Approximate values from a learned model for known or invented materials.

With ML-r²SCAN+rVV10 with HSE06 band edges, we obtain for Tl(0001) on Ta3N5(110) (pseudobrookite structure) an electron barrier height of 0.3 eV.